compound & space group & system & method & remark & result \\
\hline
HfO2 & P21/c & interstitial H & an ML model of the study of a defect (r²SCAN, against HSE06's band edges) & further charges may be stable & defect formation energy at mid-gap under the most favorable growth conditions 1.1 eV \\
monoclinic GaTe (gallium telluride) & C2/m, No. 12 & I(Te), in the growth that favours it most & ML-r²SCAN+rVV10 with HSE06 band edges & further charges may be stable & formation energy (EF = Eg/2) 1.1 eV \\
Sr4AlNbO8 & P21/c & N on O's site, in the growth that favours it most & ML-r²SCAN with HSE06 band edges & further charges may be stable & formation energy (EF = Eg/2) 1.5 eV \\
hexagonal Sb2Si3O9 & P63/m, No. 176 & Si(Sb), in the growth that favours it most & ML-r²SCAN+rVV10 with HSE06 band edges & further charges may be stable & formation energy (EF = Eg/2) 3.2 eV \\
orthorhombic Ag2CdSiS4 & Pmn21, No. 31 & H(i) & an ML model of the study of a defect (r²SCAN, against HSE06's band edges) & further charges may be stable & defect formation energy at mid-gap under the most favorable growth conditions 1.5 eV \\
GaNdO3 & Pna21 & interstitial Ba & an ML model of the study of a defect (r²SCAN, against HSE06's band edges) & further charges may be stable & defect formation energy at mid-gap under the most favorable growth conditions 6.9 eV \\
orthorhombic IrSbS & Pbca, No. 61 & Se(S), in the growth that favours it most & ML-r²SCAN with HSE06 band edges & further charges may be stable & formation energy (EF = Eg/2) 0.1 eV \\
trigonal Cu2InAlO4 & P-3m1, No. 164 & V(In), in the growth that favours it most & ML-r²SCAN with HSE06 band edges & further charges may be stable & formation energy (EF = Eg/2) 2.5 eV \\
monoclinic InGa2As3 & Cc, No. 9 & C(As), in the growth that favours it most & ML-r²SCAN+rVV10 with HSE06 band edges & further charges may be stable & formation energy (EF = Eg/2) 1.9 eV \\
monoclinic Bi2Te3 (bismuth telluride) & C2/m, No. 12 & Te(i), in the growth that favours it most & ML-r²SCAN+rVV10 with HSE06 band edges & further charges may be stable & formation energy (EF = Eg/2) 1.3 eV \\
BaIn2O4 & R-3m & interstitial In, in the growth that favours it most & ML-r²SCAN+rVV10 with HSE06 band edges & further charges may be stable & formation energy (EF = Eg/2) -0.4 eV \\
orthorhombic Ag2PSe3 (silver hexaselenohypodiphosphate) & P212121, No. 19 & N(Se), in the growth that favours it most & ML-r²SCAN with HSE06 band edges & further charges may be stable & formation energy (EF = Eg/2) 2.0 eV \\